# Neural-network predictions for possibly hypothetical materials (not simulated directly)

amorphous Mg75As25 oxide
functional: ML-r2SCAN+rVV10
remark: a learned potential made the glass
mass per unit volume: 3.6 g/cm³

amorphous S55Si3Te42
functional: ML-r2SCAN+rVV10
remark: a learned potential made the glass
mass per unit volume: 4.0 g/cm³

amorphous Si0.56La0.34Al0.1O1.78
functional: ML-r2SCAN+rVV10
remark: a learned potential made the glass
mass per unit volume: 4.0 g/cm³

amorphous Ge13Sb53Se34
functional: ML-r2SCAN+rVV10
remark: a learned potential made the glass
mass per unit volume: 5.5 g/cm³